Estimates, from a fitted model

# ML-estimated bandgap [electron volts]; ML-estimated formation enthalpy [eV/atom]; ML-estimated volume modulus [GPa]; ML-estimated volume per atom [Å³]; ML-estimated thermal conductivity k [W/(cm K)]
Zn0.06Ba1.94PbO4 is 1.57 -2.26 96 17.3 0.0140
Ta3La2SrCs9S16 is 2.80 -1.68 23.3 33 0.0050
PO2 is 6.58 -2.17 25.5 13.5 0.050
Mg0.16Cd0.84Te is 1.80 -0.59 40.4 33 0.0187
Ba0.93Eu0.07ZrO3 [No. 221] is 4.09 -3.68 152 14.8 0.051
Rb2Ga2SnS6 is 2.72 -1.07 21.1 27 0.0097
Sr11Sb4O24 is 3.97 -2.70 116 14.8 0.0212
CuLaSeCl [No. 129] is 2.30 -1.74 58 23 0.0114
Gd0.9Y0.1H3 is 2.56 -0.62 77 10.1 0.0402
Mg0.6Zn2.4AsN is 0.98 -0.34 94 14.6 0.0284
AgInSe1.86Te0.14 [No. 122] is 1.19 -0.45 43.7 28 0.0073
Cs3AsS3 is 3.04 -1.16 14.9 36 0.0057
As3Ge2.88IrP0.12 is 0.82 -0.33 113 19.3 0.0488
Na2In2SiSe6 [Cc] is 2.63 -0.87 23.1 28 0.0094
Sr0.4Ba0.6Ta2Eu2O9 is 3.51 -3.41 145 13.7 0.0244
Ta7Cu2.76Cd0.24O19 is 2.58 -2.66 201 11.7 0.0305
InBi2S4Br0.06Cl0.94 is 1.56 -0.61 41.0 24 0.0072
Fe2Ca2S3O14 is 2.56 -2.09 64 12.3 0.0381
Ga4Eu2Sm9Se17P3 is 1.56 -1.72 58 25 0.0096
In0.02Ga0.98Sb is 0.67 -0.21 56 29 0.172
AgIn9CrLa3Se20 is 1.10 -0.97 47.8 26 0.0066
Sr0.2Ba0.8S is 3.68 -2.40 48.0 31 0.0277
BaGa1.3In0.7GeS6 is 3.16 -1.15 40.5 24 0.0082
BiCaS2F is 1.08 -1.87 57 22 0.0173
Cs2Gd2Zr3O10 is 4.80 -3.48 117 15.6 0.0195
Nd1.5Gd0.5WO6 is 4.00 -3.22 140 13.7 0.0236
CsPbBr1.38Cl1.62 is 2.63 -1.56 18.2 37 0.00364
Na0.1K0.9LuMo2O8 is 3.87 -2.51 54 14.9 0.0261
Te0.99S0.01 is 0.37 -0.02 19.3 34 0.0177
MgS0.7Se0.3 is 4.78 -1.68 70 18.6 0.0388
InCrTe3 is 0.25 -0.39 32.2 29 0.0115
Li8GeSe6 is 2.57 -1.21 32.7 19.7 0.0199